Estimated by a model fitted to DFT

- Ir3Si (001) on TiO2 (112) (I4_1/amd): ML-predicted r²SCAN+rVV10 (remark: this method failed a lab check: work of separation) work per unit area to separate the interface into two free surfaces 2 J m⁻²
- AlP (110) on NaBr (100): ML-predicted r²SCAN+rVV10 work per unit area to separate the interface into two free surfaces 0.2 J m⁻²
- P63/mmc Ti(0001) on P21/c Co2Al9(101): ML-predicted r²SCAN+rVV10 work per unit area to separate the interface into two free surfaces 3.9 J m⁻²
- PaAs2 (001) on TaIr3 (111): ML-predicted r²SCAN+rVV10 work per unit area to separate the interface into two free surfaces 3 J m⁻²
- VN (100) on Cu3Al (001): ML-predicted r²SCAN+rVV10 work per unit area to separate the interface into two free surfaces 1.6 J m⁻²
- NdHg (111) on SrZn2P2 (0001): ML-predicted r²SCAN+rVV10 (remark: this method failed a lab check: work of separation) work per unit area to separate the interface into two free surfaces 1.6 J m⁻²
- Mg (0001) on a CaZrO3 (001) substrate: ML-predicted r²SCAN+rVV10 (remark: this method failed a lab check: a work of adhesion's change between two substrates) reversible work per unit area to separate the interface into two free surfaces 0.9 J m⁻²
- TiGe2 (001) on CoSi (100): ML-predicted r²SCAN+rVV10 work per unit area to separate the interface into two free surfaces 2.8 J m⁻²
- AuSn (0001) on OsP2 (010): ML-predicted r²SCAN+rVV10 (remark: this method failed a lab check: work of separation) work per unit area to separate the interface into two free surfaces 1.8 J m⁻²
- As (0001) on hexagonal GaN (0001)B: ML-predicted r²SCAN+rVV10 (remark: this method failed a lab check: work of separation) work per unit area to separate the interface into two free surfaces 0.8 J m⁻²
- Zr2Ni (110) on Ru7B3 (11-20): ML-predicted r²SCAN+rVV10 work per unit area to separate the interface into two free surfaces 5.4 J m⁻²
- Pr (0001) on MnGa (001): ML-predicted r²SCAN+rVV10 work per unit area to separate the interface into two free surfaces 2.6 J m⁻²
- Pm-3m VIr3(100) on Cmcm ZrSi2(001): ML-predicted r²SCAN+rVV10 work per unit area to separate the interface into two free surfaces 4.8 J m⁻²
- Fm-3m DyH2(110) on P63/mmc Ti(10-11): ML-predicted r²SCAN+rVV10 work per unit area to separate the interface into two free surfaces 2.4 J m⁻²
- PdAs2 (111) on GaPO4 (0001): ML-predicted r²SCAN+rVV10 (remark: this method failed a lab check: work of separation) work per unit area to separate the interface into two free surfaces 1.5 J m⁻²
- AuZn (110) on Ag (110): ML-predicted r²SCAN+rVV10 work per unit area to separate the interface into two free surfaces 2.1 J m⁻²
- P42/mnm MoO2(100) on Pm-3m ThTe(110): ML-predicted r²SCAN+rVV10 work per unit area to separate the interface into two free surfaces 2.2 J m⁻²
- LaTe (100) on Th3N4 (0001): ML-predicted r²SCAN+rVV10 (remark: this method failed a lab check: work of separation) work per unit area to separate the interface into two free surfaces 1.3 J m⁻²
- cubic TaN (100) on ScPdSb (100): ML-predicted r²SCAN+rVV10 (remark: this method failed a lab check: work of separation) work per unit area to separate the interface into two free surfaces 1.7 J m⁻²
- HoTl (110) on CuGaS2 (101): ML-predicted r²SCAN+rVV10 (remark: this method failed a lab check: work of separation) work per unit area to separate the interface into two free surfaces 1.9 J m⁻²
- Rb2S (110) on Ca2Nb2O7 (110): ML-predicted r²SCAN+rVV10 work per unit area to separate the interface into two free surfaces 0.7 J m⁻²
- VB (001) on KNO3 (11-20): ML-predicted r²SCAN+rVV10 (remark: this method failed a lab check: work of separation) work per unit area to separate the interface into two free surfaces 1.3 J m⁻²
- Cr3Si (100) on InP (110): ML-predicted r²SCAN+rVV10 (remark: this method failed a lab check: work of separation) work per unit area to separate the interface into two free surfaces 2.5 J m⁻²
- HoS (100) on TiN (100): ML-predicted r²SCAN+rVV10 work per unit area to separate the interface into two free surfaces 1.2 J m⁻²
- Ir4Si5 (10-1) on GaS (0001): ML-predicted r²SCAN+rVV10 (remark: this method failed a lab check: work of separation) work per unit area to separate the interface into two free surfaces 0.6 J m⁻²
- R-3 BaSnF6(01-12) on Pbcn MgNb2O6(010): ML-predicted r²SCAN+rVV10 work per unit area to separate the interface into two free surfaces 0.7 J m⁻²
- cubic CuI (110) on SrSnO3 (001): ML-predicted r²SCAN+rVV10 work per unit area to separate the interface into two free surfaces 0.9 J m⁻²
- RbYS2 (11-20) on LiOH (001): ML-predicted r²SCAN+rVV10 work per unit area to separate the interface into two free surfaces 0.5 J m⁻²
- Im-3m Li(110) on 4H SiC(10-10): ML-predicted r²SCAN+rVV10 (remark: this method failed a lab check: work of separation) work per unit area to separate the interface into two free surfaces 2.7 J m⁻²
- Bi3Se4 (0001) on BaCu2O2 (100): ML-predicted r²SCAN+rVV10 (remark: this method failed a lab check: work of separation) work per unit area to separate the interface into two free surfaces 0.6 J m⁻²
- BaMoO3 (100) on Ti3AlN (110): ML-predicted r²SCAN+rVV10 work per unit area to separate the interface into two free surfaces 4.4 J m⁻²
- MnIr (110) on Cu2GeSe3 (010): ML-predicted r²SCAN+rVV10 (remark: this method failed a lab check: work of separation) work per unit area to separate the interface into two free surfaces 2.5 J m⁻²